Rough figures, taken from calculations and perturbed at random

Compound, System, Method, Result
monoclinic HfO2, 1NN complex of a single F atom replacing O with Nb at a site normally held by Hf, approximate HSE06, energy of the +1/0 transition below the conduction band bottom 1.81 eV
wurtzite GaN, nearest-neighbour configuration of a single Mn atom replacing Ga and As at a site normally held by N, approximate HSE06, CBM-referenced depth of ε(0/-1) 0.22 eV